Properties predicted by machine learning for known or invented materials (not first-principles results):

ML-r2SCAN shifted to the HSE06 gap + SOC predicts that SB₃O₆ (C2) has an α at 589 nm (direct transitions only) of 0.1 per μm.